Surrogate-model predictions

pyrite-type PdAs2(100) deposited on cubic Ca(100); ML-r2SCAN+rVV10; ideal work of separation 2.09 J/m²
rhombohedral PtTe(0001) deposited on rhombohedral InF3(0001); ML-r2SCAN+rVV10 (remark: this method failed a lab check: work of separation); ideal work of separation 0.16 J/m²
cubic AuZn(110) deposited on tetragonal MnAl(001); ML-r2SCAN+rVV10; ideal work of separation 2.87 J/m²
cubic CaF2(110) deposited on cubic Rb2Se(110); ML-r2SCAN+rVV10; ideal work of separation 0.67 J/m²
orthorhombic Fe3C(110) deposited on L12 VRh3(111); ML-r2SCAN+rVV10; ideal work of separation 4.6 J/m²
cubic V3Ge(110) deposited on cubic Mo3Ga(100); ML-r2SCAN+rVV10; ideal work of separation 5.4 J/m²
B2 SmRh(110) deposited on orthorhombic Ba2ZnAs2(010); ML-r2SCAN+rVV10 (remark: this method failed a lab check: work of separation); ideal work of separation 1.1 J/m²
tetragonal CuAlS2(110) deposited on rhombohedral KPrO2(10-14); ML-r2SCAN+rVV10; ideal work of separation 0.8 J/m²
Pnma Ni2Si(100) on I4/mmm BaO2(110); ML-r2SCAN+rVV10 (remark: this method failed a lab check: work of separation); ideal work of separation 1.23 J/m²
tetragonal MnIr(110) deposited on trigonal CaCd2As2(0001); ML-r2SCAN+rVV10 (remark: this method failed a lab check: work of separation); ideal work of separation 2.14 J/m²
cubic Cu3Au(100) deposited on cubic YIr2(111); ML-r2SCAN+rVV10; ideal work of separation 3.28 J/m²
cubic Ir(111) deposited on cubic LaB6(111); ML-r2SCAN+rVV10; ideal work of separation 3.18 J/m²
cubic Sr3SnO(100) deposited on cubic HoTl(110); ML-r2SCAN+rVV10; ideal work of separation 1.41 J/m²
monoclinic Ba2ZnO3(001) deposited on cubic CuCl(110); ML-r2SCAN+rVV10; ideal work of separation 1.03 J/m²
cubic GaSb(110) deposited on cubic CaSe(100); ML-r2SCAN+rVV10; ideal work of separation 0.37 J/m²
P6/mmm CoSn(10-10) on I-42d AgGaS2(110); ML-r2SCAN+rVV10 (remark: this method failed a lab check: work of separation); ideal work of separation 1.62 J/m²
NaCl-type TbTe(100) deposited on cubic YZn(111); ML-r2SCAN+rVV10; ideal work of separation 1.44 J/m²
Y-terminated YB2(0001) covered by Nb(110); ML-r2SCAN+rVV10 (remark: this method has passed no lab check, and failed one on pairs that react); ideal work of separation 2.61 J/m²
CaO(001) covered by CoAl(110); ML-r2SCAN+rVV10 (remark: this method failed a lab check: a work of adhesion's change between two substrates); ideal work of separation 0.89 J/m²
tetragonal MoSi2(101) deposited on hexagonal Cr2AlC(0001); ML-r2SCAN+rVV10; ideal work of separation 4.6 J/m²
hexagonal Tc(10-10) deposited on body-centered cubic Na(110); ML-r2SCAN+rVV10; ideal work of separation 1.52 J/m²
Pnma Pt2Ge3(100) on C2/m BaBiO3(111); ML-r2SCAN+rVV10 (remark: this method failed a lab check: work of separation); ideal work of separation 1.86 J/m²
pyrochlore La2Sn2O7(100) deposited on cubic ZnS(100); ML-r2SCAN+rVV10; ideal work of separation 2.25 J/m²
L12 TmIn3(100) deposited on hexagonal Nb3Se4(10-10); ML-r2SCAN+rVV10; ideal work of separation 1.45 J/m²